# Surrogate-model predictions for materials that may not exist

We ran ML-r2SCAN+rVV10 on BaSrMg2As2F2 (Cmm2) and found that its K0 is 51.1 GPa.
We ran ML-HSE06+SOC on Ge0.5Si0.5/Zn0.5Hg0.5S, strained to In0.4375Ga0.5625As (001) (remark: this method failed a lab check) and found that its valence-band edge of Si0.5Ge0.5 above that of Hg0.5Zn0.5S is 1.07 eV.
When a (001)-oriented surface of Sr2CaI2 (P2_1/m) is calculated with ML-r2SCAN+rVV10, the surface energy σ is 0.32 J/m^2.
We ran ML-DFT-r2SCAN on Na2YScSi2O8 (P-1) and found that its average electron effective mass is 0.90 m₀.
We ran ML-r2SCAN+rVV10 on BaSr6CaS8 (P4/mmm) and found that its valence-band hole effective mass is 0.90 m₀.
We ran ML-DFT-r2SCAN on a largely disordered CaSr gate electrode on a-HfSiO4 (remark: a learned potential made the glass; this method failed a lab check) and found that its effective work function (EWF) is 3.57 eV.
We ran ML-r2SCAN+U on BaNiIrO6 (P312) (remark: without LO-TO splitting) and found that its highest-frequency Γ mode without LO–TO splitting is 703 cm-1.
When LuLa2O4Cl (P4/mmm) is calculated with ML-DFT-r2SCAN, the K0 is 88 GPa.
When amorphous Ta87Sr7Mg6 oxide is calculated with ML-r2SCAN+rVV10 (remark: a learned potential made the glass), the material density is 7.30 g/cm^3.
When a (010)-oriented surface of CaSiN2 (calcium silicon nitride) (P2_1/c) (from the bulk band edges) is calculated with ML-DFT-r2SCAN, the VBM depth below vacuum is 4.11 eV.
We ran ML-DFT-HSE06 on a Zn_i center in ilmenite-type ZnMnO3 (remark: further charges may be stable) and found that its (+1/0) charge transition level above the VBM is 2.90 eV.
We ran ML-DFT-r2SCAN on TlTiO(PO4) (thallium titanyl phosphate) (Pnna) and found that its formation energy per atom is -2.55 eV per atom.
We ran ML-r2SCAN+U on the (0001) surface of CsFe(CO3)2 (R-3) and found that its surface energy σ is 0.28 J/m^2.
When a Mo3Pb gate electrode on a-HfO2 is calculated with ML-DFT-r2SCAN (remark: a learned potential made the glass), the unrelaxed interfacial separation energy per unit area is 0.68 J/m^2.
We ran ML-DFT-HSE06 on RhAs2 (rhodium diarsenide) (P2_1/c) and found that its ε∞ is 20.3.
When monolayer PtTe2 on IrTe2 is calculated with ML-r2SCAN+rVV10, the unrelaxed separation energy per unit area is 0.53 J/m^2.